Estimates, from a fitted model

For each compound: ML-estimated E_g [eV]; ML-estimated volume per atom [Å³]
Eu2NbCr12S17: 0.73, 17.50
BiNaAg4F8: 3.11, 14.83
LaCr0.85W0.15O3 (space group Pnma): 2.27, 11.93
KMgB3O6: 6.85, 11.37
HgS0.97Se0.03: 1.33, 24.4
Lu0.7Er0.3VO4: 3.65, 12.99
Ti2Tb2ZrCuO10: 2.38, 11.92
ZrCs2Br4I2: 2.75, 38.7
MnEuSiSe4 (space group Ama2): 2.21, 26.0
MgZnHg2Te4: 1.00, 31.7
DyBiO3: 2.89, 15.21
AuFFeTe: 0.93, 18.92
Zn0.75P2Ni0.25O6 (space group Cc): 5.49, 11.99
Sr2MgSi2S6O: 4.38, 22.4
Zn4CdSe4O: 2.14, 21.3
CrTmS3: 1.05, 18.47
SIn0.02Sn0.98: 1.09, 24.6
In2CoSe4: 1.32, 25.9
CuZn2O3 (space group P63mc): 2.32, 11.37
KScTe2O6: 4.06, 16.53
La2B3HO8: 6.46, 11.19
Cs2NaScCl5.7Br0.3: 5.41, 29.5
CaW0.9Mo0.1O4: 4.52, 12.97
CsSr4Al5Te12: 2.22, 34.6